A fitted model's guesses for known or invented materials (not calculations)

Formula; Space group; Functional; Energy separation to the next conduction band of the same spin [eV]
CsNaYbErCo2S6; P-1, #2; ML-r2SCAN+U; 0.03
KLiNpBr6; P-31c, #163; ML-r2SCAN+U+rVV10; 0.00
RbMn2SbCl8; P312; ML-r2SCAN+U+rVV10; 0.07
PuSbBr4OF2; R-3m, #166; ML-DFT (r2SCAN); 0.04
Rb4MnBiBO8; P3, #143; ML-DFT (r2SCAN); 0.30
Ba2V2Co2Si2O11; C2, #5; ML-r2SCAN+U; 0.09
La6CoGe2Se14; P3, #143; ML-DFT (r2SCAN); 0.36
SrCu2(AsO4)2; P-1, #2; ML-DFT (r2SCAN); 0.03
Rb3ScU2Se6; C2/m, #12; ML-r2SCAN+rVV10; 0.20
Zr3Mo2IrO12; Pbam, #55; ML-r2SCAN+U; 0.02
CeNiTeO6; P42nm; ML-r2SCAN+U; 0.00
CaNiP2O7; P-1, #2; ML-r2SCAN+U; 0.01
Na4BiPu3S8; R-3m, #166; ML-DFT (r2SCAN); 0.00
Th3AlCoS7; P6_3, #173; ML-DFT (r2SCAN); 0.11
Gd7ScH8O8; P-6m2; ML-DFT (r2SCAN); 0.02
K4CuF7; Pna2_1, #33; ML-DFT (r2SCAN); 0.01
Co2W3Br6F9; P-3, #147; ML-r2SCAN+U+rVV10; 0.06
MoO(AsO4); C2/c, #15; ML-r2SCAN+U; 0.07
BaMo2F8; Immm, #71; ML-r2SCAN+U; 0.16
Tl2CoF5; C2/c, #15; ML-r2SCAN+U; 0.01
MgZn4Fe2O8; R3m; ML-r2SCAN+U; 0.02
TlCrUO6; P2_1/c, #14; ML-r2SCAN+U; 0.00
K2FrCrH6; Fm-3m, #225; ML-DFT (r2SCAN); 0.23
CaMo3(VO3)4; P-6m2, #187; ML-r2SCAN+U; 0.02
LiGa2US6; P2_1/c, #14; ML-DFT (r2SCAN); 0.00
quadruple perovskite YMn3Al4O12; -; ML-r2SCAN+U; 0.00
Cs2MnBr4F2; I4/mmm, #139; ML-r2SCAN+U+rVV10; 0.24
Li3La2NpSn2Te6S2; P2_1/c, #14; ML-r2SCAN+rVV10; 0.04
Rb8Fe3O8; C2/m; ML-r2SCAN+U; 0.42
MnAl2I2Br6; C2/m, #12; ML-r2SCAN+U+rVV10; 0.07
UFe2Cu7B2O16; Pnnm; ML-r2SCAN+U; 0.01
Mg2Ti7V6P12O50; P-1; ML-r2SCAN+U; 0.02